# Surrogate-model predictions for known or invented materials (not calculations)

With ML-r2SCAN+rVV10, we obtain for Ga–Ge–Sb–Se glass (50 at.% Ga, 19 at.% Ge, 22 at.% Sb and 9 at.% Se) (remark: a learned potential made the glass) a dens. of 5.49 g cm⁻³.